Machine-learning estimates for real and hypothetical materials (not first-principles results)

Crystal & Symmetry & Method & Formation energy [eV per atom] \\
\hline
cubic Rb$_{2}$CdNiF$_{6}$ & Fm$\bar{3}$m & ML-r2SCAN+U & -2.7 \\
C24H26N8 & P-1 & ML-r2SCAN+rVV10 & 0.0 \\